According to ML-DFT (r2SCAN), Al3NiSc2Ge4 (P-4m2) has an interband imaginary permittivity ε″ at 0.5 eV of 50. At the ML-DFT (r2SCAN) level, Au9Pd3La (C2/m) shows an interband imaginary permittivity ε″ at 0.5 eV of 73. At the ML-DFT (r2SCAN) level, Al4Pd5 (I4/mmm) shows an interband imaginary permittivity ε″ at 0.5 eV of 67. According to ML-DFT (r2SCAN), Sc4YAs5 (P42/mnm) has an interband imaginary permittivity ε″ at 0.5 eV of 1.96.